Machine-learning estimates, not calculations

surrogate r2SCAN+rVV10 predicts that orthorhombic YAlO₃ (001) grown on rhombohedral KLaO₂ (101̄4) has a work of separation of 0.9 J/m². surrogate r2SCAN+rVV10 predicts that tetragonal Mo₅Si₃ (100) grown on rhombohedral NaHF₂ (011̄2) (remark: this method failed a lab check: work of separation) has a work of separation of 0.8 J/m². surrogate r2SCAN+rVV10 predicts that orthorhombic CoAsS (120) grown on monoclinic ZnSiO₃ (110) has a work of separation of 0.6 J/m². surrogate r2SCAN+rVV10 gives I4/mcm Ir3Si(001) on P4/nmm SnO(001) (remark: this method failed a lab check: work of separation) a work of separation of 2.5 J/m². surrogate r2SCAN+rVV10 predicts that Pb (001) in contact with Ti-terminated TiB₂ (0001) (aluminium diboride type) (remark: this method has passed no lab check, and failed one on pairs that react) has a work of separation of 2.7 J/m². surrogate r2SCAN+rVV10 predicts that P63/mmc Zr(0001) on P4/mcc NbTe4(110) has a work of separation of 2.5 J/m². surrogate r2SCAN+rVV10 gives hexagonal Sr (101̄0) grown on CsCl-type TiTc (110) a work of separation of 1.8 J/m². surrogate r2SCAN+rVV10 gives Cmcm CaPtO3(011) on P63/mmc GaS(0001) a work of separation of 0.4 J/m². surrogate r2SCAN+rVV10 predicts that Pm-3m HoRh(100) on R-3m B6O(01-12) (remark: this method failed a lab check: work of separation) has a work of separation of 3.7 J/m². surrogate r2SCAN+rVV10 predicts that body-centered cubic Nb (100) grown on W5Si3-type V₅Si₃ (100) has a work of separation of 5.5 J/m². surrogate r2SCAN+rVV10 gives cubic Ir₃Ge₇ (100) grown on cubic TbHg (100) a work of separation of 3.3 J/m². surrogate r2SCAN+rVV10 gives hexagonal TiSe (101̄0) grown on rhombohedral Ga₂O₃ (101̄1) (remark: this method failed a lab check: work of separation) a work of separation of 1.2 J/m². surrogate r2SCAN+rVV10 gives tetragonal Sn (100) grown on cubic ErAuSn (110) (remark: this method failed a lab check: work of separation) a work of separation of 1.6 J/m². surrogate r2SCAN+rVV10 gives R-3m PtCoO2(01-12) on Cmcm SrSn(001) a work of separation of 1.6 J/m². surrogate r2SCAN+rVV10 predicts that cubic YB₆ (111) grown on face-centered cubic Au (111) has a work of separation of 2 J/m². surrogate r2SCAN+rVV10 gives cubic SrMg (100) grown on hexagonal MoTe₂ (0001) (remark: this method failed a lab check: work of separation) a work of separation of 0.9 J/m².